Machine-learning estimates, not calculations

estimated r²SCAN+rVV10 predicts that Zr2Se(010) (Pnnm) on VTc(111) (Pm-3m) has an ideal work of separation of 3.74 J/m^2.
estimated r²SCAN+rVV10 predicts that TiRe(100) (Pm-3m) on lutetium(0001) (P63/mmc) has an ideal work of separation of 4.73 J/m^2.